{"compound": "β-AlIn0.5Ga0.5O3/β-Al0.75Ga1.25O3 on β-Ga2O3(010)", "method": "an ML model of a dielectric-dependent hybrid+SOC", "remark": "this method failed a lab check", "conduction band discontinuity ΔE_c (positive if higher in β-Al0.75Ga1.25O3) [eV]": 0.74}
{"compound": "β-(Al0.75Ga0.25)2O3/β-Ga2O3 heterojunction grown on β-AlIn0.25Ga0.75O3(−201)", "method": "an ML model of a dielectric-dependent hybrid+SOC", "remark": "this method failed a lab check", "conduction band discontinuity ΔE_c (positive if higher in β-Ga2O3) [eV]": -1.23}
{"compound": "NaTa0.5Nb0.5O3/KTaO3 on KNbO3(001)", "method": "an ML model of a dielectric-dependent hybrid+SOC", "remark": "this method failed a lab check", "conduction band discontinuity ΔE_c (positive if higher in KTaO3) [eV]": 0.10}
{"compound": "NaTa0.5Sb0.5O3/PbHf0.75Ti0.25O3 on Ba0.5Pb0.5TiO3(001)", "method": "an ML model of a dielectric-dependent hybrid+SOC", "remark": "this method failed a lab check", "conduction band discontinuity ΔE_c (positive if higher in PbHf0.75Ti0.25O3) [eV]": -0.43}
{"compound": "Sr0.5Pb0.5ZrO3/BaTiO3 heterojunction grown on KTa0.25Nb0.75O3(001)", "method": "an ML model of a dielectric-dependent hybrid+SOC", "remark": "this method failed a lab check", "conduction band discontinuity ΔE_c (positive if higher in BaTiO3) [eV]": -1.52}
{"compound": "LaScO3/Ba0.5Sr0.5HfO3 on GdScO3(001)", "method": "an ML model of a dielectric-dependent hybrid+SOC", "remark": "this method failed a lab check", "conduction band discontinuity ΔE_c (positive if higher in Ba0.5Sr0.5HfO3) [eV]": -0.80}
{"compound": "β-(In0.125Ga0.875)2O3/β-(Al0.375Ga0.625)2O3 heterojunction grown on β-Al0.25In0.5Ga1.25O3(010)", "method": "an ML model of a dielectric-dependent hybrid+SOC", "remark": "this method failed a lab check", "conduction band discontinuity ΔE_c (positive if higher in β-Al0.75Ga1.25O3) [eV]": 0.85}
{"compound": "KNb0.75Sb0.25O3/LaScO3 heterojunction grown on CaZrO3(001)", "method": "an ML model of a dielectric-dependent hybrid+SOC", "remark": "this method failed a lab check", "conduction band discontinuity ΔE_c (positive if higher in LaScO3) [eV]": 3.21}
{"compound": "β-Al1.25In0.25Ga0.5O3/β-Al0.75In0.25GaO3 heterojunction grown on β-In0.25Ga1.75O3(010)", "method": "an ML model of a dielectric-dependent hybrid+SOC", "remark": "this method failed a lab check", "conduction band discontinuity ΔE_c (positive if higher in β-Al0.75In0.25GaO3) [eV]": -0.22}
{"compound": "β-(Al0.25Ga0.75)2O3/β-(Al0.75In0.25)2O3 heterojunction grown on β-Al0.5In0.5GaO3(010)", "method": "an ML model of a dielectric-dependent hybrid+SOC", "remark": "this method failed a lab check", "conduction band discontinuity ΔE_c (positive if higher in β-Al1.5In0.5O3) [eV]": 0.41}
{"compound": "BaTiO3/SrHf0.5Ti0.5O3 heterojunction grown on KTaO3(001)", "method": "an ML model of a dielectric-dependent hybrid+SOC", "remark": "this method failed a lab check", "conduction band discontinuity ΔE_c (positive if higher in SrHf0.5Ti0.5O3) [eV]": 1.03}
{"compound": "β-AlIn0.25Ga0.75O3/β-Al1.25In0.25Ga0.5O3 heterojunction grown on β-Al1.25Ga0.75O3(010)", "method": "an ML model of a dielectric-dependent hybrid+SOC", "remark": "this method failed a lab check", "conduction band discontinuity ΔE_c (positive if higher in β-Al1.25In0.25Ga0.5O3) [eV]": 0.13}
{"compound": "LaScO3/PbZrO3 heterojunction grown on KNbO3(001)", "method": "an ML model of a dielectric-dependent hybrid+SOC", "remark": "this method failed a lab check", "conduction band discontinuity ΔE_c (positive if higher in PbZrO3) [eV]": -2.33}
{"compound": "SrZrO3/PbSnO3 heterojunction grown on SrTiO3(001)", "method": "an ML model of a dielectric-dependent hybrid+SOC", "remark": "this method failed a lab check", "conduction band discontinuity ΔE_c (positive if higher in PbSnO3) [eV]": -1.77}
{"compound": "β-Ga2O3/β-Al0.25Ga1.75O3 on β-Al1.5Ga0.5O3(−201)", "method": "an ML model of a dielectric-dependent hybrid+SOC", "remark": "this method failed a lab check", "conduction band discontinuity ΔE_c (positive if higher in β-Al0.25Ga1.75O3) [eV]": 0.20}
{"compound": "LaIn0.25Lu0.75O3/AgTaO3 heterojunction grown on BaTiO3(001)", "method": "an ML model of a dielectric-dependent hybrid+SOC", "remark": "this method failed a lab check", "conduction band discontinuity ΔE_c (positive if higher in AgTaO3) [eV]": -2.72}
{"compound": "LaSc0.25In0.75O3/PbTiO3 on BiAl0.75Lu0.25O3(001)", "method": "an ML model of a dielectric-dependent hybrid+SOC", "remark": "this method failed a lab check", "conduction band discontinuity ΔE_c (positive if higher in PbTiO3) [eV]": -2.27}
{"compound": "SrTiO3/Sr0.5Ca0.5Hf0.25Sn0.75O3 heterojunction grown on SrTiO3(001)", "method": "an ML model of a dielectric-dependent hybrid+SOC", "remark": "this method failed a lab check", "conduction band discontinuity ΔE_c (positive if higher in Sr0.5Ca0.5Hf0.25Sn0.75O3) [eV]": 1.31}
{"compound": "CaSnO3/Sr0.5Ca0.5SnO3 on KTa0.5Nb0.5O3(001)", "method": "an ML model of a dielectric-dependent hybrid+SOC", "remark": "this method failed a lab check", "conduction band discontinuity ΔE_c (positive if higher in Sr0.5Ca0.5SnO3) [eV]": -0.10}
{"compound": "β-Al1.5In0.25Ga0.25O3/β-(Al0.375Ga0.625)2O3 heterojunction grown on β-Al2O3(001)", "method": "an ML model of a dielectric-dependent hybrid+SOC", "remark": "this method failed a lab check", "conduction band discontinuity ΔE_c (positive if higher in β-Al0.75Ga1.25O3) [eV]": -0.16}
{"compound": "K0.5Na0.5TaO3/PbTiO3 heterojunction grown on Sr0.5Pb0.5SnO3(001)", "method": "an ML model of a dielectric-dependent hybrid+SOC", "remark": "this method failed a lab check", "conduction band discontinuity ΔE_c (positive if higher in PbTiO3) [eV]": -0.33}
{"compound": "NaTa0.5Sb0.5O3/SrHfO3 heterojunction grown on LaInO3(001)", "method": "an ML model of a dielectric-dependent hybrid+SOC", "remark": "this method failed a lab check", "conduction band discontinuity ΔE_c (positive if higher in SrHfO3) [eV]": 1.90}
{"compound": "β-Y2O3/β-Al0.25In0.25Ga1.5O3 on β-Ga2O3(010)", "method": "an ML model of a dielectric-dependent hybrid+SOC", "remark": "this method failed a lab check", "conduction band discontinuity ΔE_c (positive if higher in β-Al0.25In0.25Ga1.5O3) [eV]": -1.78}
{"compound": "NaTa0.25Nb0.75O3/CaTiO3 heterojunction grown on YScO3(001)", "method": "an ML model of a dielectric-dependent hybrid+SOC", "remark": "this method failed a lab check", "conduction band discontinuity ΔE_c (positive if higher in CaTiO3) [eV]": 0.43}